ML-DFT-r2SCAN gives GaNi4Si3Zr2 (No. 115) an elastic constant (C66) of 69.9 GPa.
ML-DFT-r2SCAN gives Si3Ti2Zn (No. 65) an elastic constant (C66) of 110.1 GPa.
ML-r²SCAN+rVV10 gives H4O6P2Sr (No. 2) an elastic constant (C66) of 18.1 GPa.
ML-DFT-r2SCAN predicts that As4Cd2Ge (No. 62) has an elastic constant (C66) of 23.8 GPa.
ML-DFT-r2SCAN predicts that Ga2MgRh3 (No. 123) has an elastic constant (C66) of 100.1 GPa.
ML-r²SCAN+rVV10 predicts that CrSe6Zr2 (No. 12) has an elastic constant (C66) of 11.9 GPa.
ML-DFT-r2SCAN gives LiSc4(NbO4)6 (P-1) an elastic constant (C66) of 48.4 GPa.
ML-r²SCAN+rVV10 and r²SCAN predicts that CdLi2Se4Si (No. 4) has an elastic constant (C66) of 15.0 GPa.
ML-DFT-r2SCAN gives Au2Mg4Pd3 (No. 12) an elastic constant (C66) of 57.2 GPa.
ML-r²SCAN+rVV10 predicts that FP5Pr6 (No. 12) has an elastic constant (C66) of 47.6 GPa.
ML-DFT-r2SCAN gives Sr2InGa3 (Cm) an elastic constant (C66) of 36.5 GPa.
ML-DFT-r2SCAN gives As2MgMn2Ni (No. 115) an elastic constant (C66) of 41.7 GPa.
ML-DFT-r2SCAN gives Sc3Ag4Al2 (C2/m) an elastic constant (C66) of 45.0 GPa.
ML-r²SCAN+U predicts that orthorhombic DyInO3 has an elastic constant (C66) of 77.6 GPa.
ML-r²SCAN+rVV10 predicts that C16H26Zn2N4Se12 (No. 2) has an elastic constant (C66) of 6.4 GPa.
ML-DFT-r2SCAN gives GaGe5MgTi6 (No. 8) an elastic constant (C66) of 81.5 GPa.
ML-DFT-r2SCAN predicts that IrCu5 (Cmmm) has an elastic constant (C66) of 96.5 GPa.
ML-DFT-r2SCAN predicts that Ca4Ga2Sn5 (P2/m) has an elastic constant (C66) of 31.2 GPa.
ML-DFT-r2SCAN predicts that SSbSc (No. 62) has an elastic constant (C66) of 43.7 GPa.
ML-DFT-r2SCAN predicts that Ag2Cu3Nd2 (No. 12) has an elastic constant (C66) of 28.0 GPa.
ML-DFT-r2SCAN gives InIr2Ta2 (No. 127) an elastic constant (C66) of 93.3 GPa.
ML-DFT-r2SCAN predicts that Pd6VZr (No. 123) has an elastic constant (C66) of 107.8 GPa.
ML-DFT-r2SCAN gives Cr2Cu3Th (No. 65) an elastic constant (C66) of 47.3 GPa.
ML-DFT-r2SCAN predicts that Mg4BeAlSi4O12Cl (I-4) has an elastic constant (C66) of 40.6 GPa.
ML-DFT-r2SCAN predicts that BaSr2Ca9 (P4/mmm) has an elastic constant (C66) of 12.3 GPa.
ML-DFT-r2SCAN gives Y2Al2GeS8 (Cmc21) an elastic constant (C66) of 21.0 GPa.
ML-DFT-r2SCAN predicts that Sc3IrPd2 (Pmmm) has an elastic constant (C66) of 51.0 GPa.
ML-DFT-r2SCAN gives Hf3N2O3 (No. 36) an elastic constant (C66) of 75.7 GPa.
ML-DFT-r2SCAN gives Ni7Si8 (No. 10) an elastic constant (C66) of 107.9 GPa.
ML-DFT-r2SCAN predicts that B2Nb2Ti (No. 127) has an elastic constant (C66) of 149.3 GPa.
ML-DFT-r2SCAN predicts that AlCu2InS4 (No. 121) has an elastic constant (C66) of 48.1 GPa.
ML-DFT-r2SCAN gives BeGa5TcWZn4 (No. 1) an elastic constant (C66) of 78.8 GPa.